{"compound": "Rh2W3O12", "space_group": "Cmm2", "method": "ML-r2SCAN meta-GGA", "compression modulus [GPa]": 162}